Machine-learning estimates, not calculations

| Compound | Space group | Case | Functional | Remark | Result |
|---|---|---|---|---|---|
| wurtzite AlN | - | complex of Fe at an Al site and Mn in place of one Al atom | ML-predicted HSE06 | shallow levels aren't counted | (+2/+1) level measured from the valence band maximum 0.48 eV |
| β-Ga2O3 | - | Ca_Ga-F_i complex | ML-HSE06 | shallow levels aren't counted | transition level above valence band (-1/-2) 1.79 eV |
| monoclinic ZrO2 | P21/c | B_Zr-V_Zr complex | ML-HSE06 | shallow levels aren't counted | E(-1/-3) − E_VBM 2.02 eV |
| 2H-WS2 | P63/mmc | F on S's site next to a vacancy of S | ML-HSE06 | shallow levels aren't counted | 0/-1 ionization level above the VBM 1.08 eV |
| 4H-SiC | - | B_C-F_C complex | estimated HSE06 | shallow levels aren't counted | location of ε(+2/0) above the valence band edge 1.41 eV |
| zinc-blende GaAs | - | C_As substitution paired with a Cl_i interstitial | surrogate HSE06 | shallow levels aren't counted | transition level above valence band (-1/-2) 1.19 eV |
| α-Al2O3 | - | Ti substituting for Al paired with the Te-on-O substitution at nearest-neighbour distance | estimated HSE06 | shallow levels aren't counted | ε(+3/+2) − E_V 1.31 eV |
| zinc-blende SiGe | - | nearest-neighbor pair of a carbon interstitial and a Cr_Ge substitution, an ordered alloy | estimated HSE06 | shallow levels aren't counted | transition level for 0/-1 relative to the VBM 0.92 eV |
| wurtzite GaN | - | Li occupying one Ga site directly beside one P atom in place of a host Ga atom | ML-estimated HSE06 | shallow levels aren't counted | ε(+1/0) − E_V 0.52 eV |
| α-quartz SiO2 | - | nearest-neighbor pair of Y substituting for Si and substitutional Hf on the Si sublattice | ML-HSE06 | shallow levels aren't counted | transition level above valence band (0/-1) 2.44 eV |
| ZnTe | F-43m | nearest-neighbour configuration of C at an interstitial site and a vacant Te site | surrogate HSE06 | shallow levels aren't counted | E(0/-1) − E_VBM 1.66 eV |
| polar orthorhombic HfO2 | - | nearest-neighbor pair of strontium on the hafnium site and substitutional arsenic on the hafnium sublattice | ML-estimated HSE06 | shallow levels aren't counted | +1/-1 ionization level above the VBM 1.19 eV |
| rutile SnO2 | P42/mnm | selenium in place of one oxygen atom next to yttrium in place of one tin atom | ML-predicted HSE06 | shallow levels aren't counted | energy of the +3/+1 transition above the valence band top 1.18 eV |
| cubic In2O3 | - | nearest-neighbour pair of substitutional Fe on the In site and Fe occupying one In site | surrogate HSE06 | shallow levels aren't counted | ε(+1/0) above the valence band maximum 0.59 eV |
| HfZrO4 | Pc | one Mg atom in place of a host Zr atom immediately neighbouring Ba substituting for Zr, an ordered alloy | surrogate HSE06 | shallow levels aren't counted | -2/-4 ionization level above the VBM 2.22 eV |
| InGaZnO4 | P2/m | complex of B on the Ga sublattice and Be at a site normally held by In at nearest-neighbour separation, an ordered alloy | surrogate HSE06 | shallow levels aren't counted | ε(0/-1) − E_V 0.97 eV |
| c-Si | - | complex of interstitial Mn and an extra, interstitial O atom | ML-estimated HSE06 | shallow levels aren't counted | +2/+1 level, VBM-referenced 0.2 eV |
| zircon-type HfSiO4 | - | Al_Si-B_Hf pair | estimated HSE06 | shallow levels aren't counted | thermodynamic +1/0 level above the valence band 0.51 eV |
| C-type Y2O3 | - | interstitial Cl in the first coordination shell of the Si-on-Y substitution | ML-estimated HSE06 | shallow levels aren't counted | +4/+3 ionization level above the VBM 0.17 eV |
| CaF2 | Fm-3m | Lu substituting for Ca immediately neighbouring one C atom in place of a host Ca atom | ML-predicted HSE06 | shallow levels aren't counted | thermodynamic charge transition level (-1/-2) from the valence band 7.55 eV |
| alpha-quartz GeO2 | P3121 | nearest-neighbour pair of O substituting for Ge and Be occupying one Ge site | surrogate HSE06 | shallow levels aren't counted | position of the -2/-4 level above the VBM 5.46 eV |
| hexagonal La2O3 | P-3m1 | complex of substitutional C on the La sublattice and an Y atom occupying a La site | surrogate HSE06 | shallow levels aren't counted | transition level above valence band (+4/+3) 0.27 eV |
| cubic Sc2O3 | Ia-3 | nearest-neighbor pair of Li substituting for Sc and As on the Sc site | ML-predicted HSE06 | shallow levels aren't counted | energy of the +1/0 transition above the valence band top 0.83 eV |
| diamond (C) | - | In_C-V_C complex | ML-HSE06 | shallow levels aren't counted | thermodynamic charge transition level (0/-1) from the valence band 1.72 eV |
| zinc-blende InP | - | In vacancy beside Mo on the In site | estimated HSE06 | shallow levels aren't counted | transition level above valence band (+1/0) 0.26 eV |
| sinoite (Si2N2O) | - | complex of substitutional Al on the Si sublattice and a F atom occupying a N site | estimated HSE06 | shallow levels aren't counted | thermodynamic charge transition level (-1/-3) from the valence band 6.08 eV |
| wurtzite ZnO | - | Se substituting for O next to Ga at a site normally held by O | ML-HSE06 | shallow levels aren't counted | transition level above valence band (+1/-1) 1.89 eV |
| zinc-blende AlAs | - | nearest-neighbor pair of tungsten replacing an aluminum atom and a silicon atom occupying an aluminum site | ML-HSE06 | shallow levels aren't counted | E(+2/+1) − E_VBM 1.14 eV |
| β-Si3N4 | - | Hf_Si-P_N complex | ML-HSE06 | shallow levels aren't counted | transition level above valence band (+3/+2) 0.48 eV |
| h-BN | - | Fe on B's site next to interstitial H | surrogate HSE06 | shallow levels aren't counted | transition level for +1/0 relative to the VBM 1.29 eV |